ML-r2SCAN with spin–orbit coupling predicts that KLiGa2Br8 in R-3 has a valence-band spin splitting of 0.0 meV.
ML-r²SCAN gives In2Ag10Sn5B4Au8 in P-1 a density of 11 g cm⁻³.
ML-r²SCAN gives Sc2Ti5Al in Amm2 a Debye temperature θ_D of 416 K.
ML-r2SCAN+U gives Mg5MnO6 in C2/m (T = 300 K) a phonon thermal conductivity parallel to c of 20 W/m-K.
ML-r2SCAN+U gives Li2Mg(SO4)2 in P2_1 a bulk modulus of 45 GPa.
ML-r²SCAN gives LiGaSi in P6_3/mmc an imaginary part of the interband dielectric function at 1.5 eV of 9.
ML-r2SCAN+rVV10 gives La6BiSb3Te2 in C2/m an optical reflectivity R at 650 nm of 33 %.
ML-r²SCAN gives BaAg2SiS4 in I222 a strongest infrared line wavenumber of 497 cm^-1.
ML-r2SCAN+rVV10 gives Ba4AgV in P4/mmm an optical reflectivity R at 650 nm of 50 %.
ML-r2SCAN+rVV10 gives Li3NdTe3 in R-3 an isochoric specific heat capacity (298 K) of 0.29 J g⁻¹ K⁻¹.
ML-HSE06 with spin–orbit coupling gives Si0.3125Ge0.6875/GaAs0.75P0.25 on Ge(110) a predicted energy gap of GaAs0.75P0.25 of 1.5 eV.
ML-r2SCAN+rVV10 predicts that Mg2CoCl6 in P-31m has a m_n* parallel to the (001) plane of 22 mₑ.
ML-r2SCAN with HSE06 band edges predicts that interstitial O in GaVO4 in P-1 (in the growth that favours it most) (remark: further charges may be stable) has an E_f(q = -1, E_F = E_VBM) of 5.6 eV.
ML-r2SCAN+rVV10 gives amorphous Sb40Ge5Se55 (remark: a learned potential made the glass) an average coordination number of 3.
ML-r2SCAN+rVV10 and r2SCAN predicts that CdZnO2 in P3m1 has a polaron-renormalized electron effective mass of 0.12 mₑ.
ML-r2SCAN+rVV10 and r2SCAN gives ordered Mg0.6Zn0.4Te in I-4m2 a maximum longitudinal piezoelectric strain coefficient of 2 pC/N.